Estimates, from a fitted model

For each compound: ML-estimated volume per atom [Å³]; ML-estimated Debye temperature [K]; ML-estimated point of fusion [K]; ML-estimated bulk modulus [gigapascals]; ML-estimated elastic modulus [GPa]
SmInFe2 is 19.1 265 1394 80 104
SiV is 13.2 651 1995 180 285
SrAg6C3O3 is 15.8 202 1082 66 56
Sn3Al4 is 24 292 660 56 75
Cu0.69Pd1.31 is 13.8 292 1478 170 135
K3Bi2N2O6F7 is 15.3 219 675 30 32.8
CrBi2Si2Cl3O7 [P2_1/m] is 16.7 303 1202 46 72
Mg8Ga16Si30 is 19.4 404 923 72 101
Zn0.25Cd0.75Se is 27 200 1445 55 49.4
Sm3Si2BrO8 is 14.1 415 1966 120 143
LiHfAsF10 is 13.3 272 631 26 41.3
BaSrC2O6 is 13.9 349 1347 54 66
Rb0.66Cs1.34Se5 is 35 134 686 13 18.1
Hf2Co21B6 is 10.2 432 1626 230 253
Sr3.84Zn0.16PtZr3O12 is 13.4 466 2311 160 200
EuReWO8 is 15.0 288 1293 69 91